Estimates, from a fitted model

Columns: ML-estimated average volume per atom [Å³]; ML-estimated Debye temperature θ_D [K]; ML-estimated formation enthalpy per atom [eV/atom]; ML-estimated bulk modulus [GPa]
CaP2 = 20.9 401 -0.87 50
RbAlCr4S8 = 19.20 338 -1.09 72
SnZr6Ca2Cl17 = 25.2 242 -2.06 30.2
ZnDy2Si3O10 = 12.24 491 -3.30 141
H16C13S2I2N4 = 12.31 217 -0.01 10.6
BaCl3Na = 27.6 228 -2.62 26.9
Sr2SiSe5 = 27.1 222 -1.44 39.2
BaZnGe2B2Se6Sb2 = 25.1 214 -0.55 34.0